CuIr (space group P4/mmm), (110) surface by ML-r²SCAN => workfunction 5.08 eV